Within ML-r²SCAN, PdCa3P2 (No. 62) is found to have a ΔEf of -1.21 eV/atom. Within ML-r2SCAN with HSE06's shift, a-Ta-Ti-O (cation ratio Ta:Ti = 65:35) (remark: a learned potential made the glass; this method failed a lab check) is found to have an estimated E_Tauc of 4.32 eV. Within ML-r2SCAN+rVV10, the Rh (001)/Ta2C (01−11) (anti-CdI2 type) interface (remark: this method failed a lab check) is found to have an interfacial cleavage energy of 5.19 J m-2. a-Ta-Zr-Ti-La-O (cation ratio Ta:Zr:Ti:La = 33:28:21:18) was studied in ML-r2SCAN+rVV10 (remark: a learned potential made the glass), where its gravimetric density equals 6.30 g cm⁻³. The (001) face of Ru3SrKAs3 (No. 129) was studied in ML-r2SCAN+rVV10, where its specific surface energy equals 0.28 J m-2. RhGa2CuS5 (No. 36) was studied in ML-r2SCAN+rVV10, where its bulk modulus B equals 64 GPa. Ba dissolved in Au at 750 K was studied in ML-r²SCAN, where its GB segregation free energy equals -1.60 eV. Within ML-HSE06, Cu3Na2RbAs2 (No. 166) is found to have an estimated energy band gap of 1.13 eV.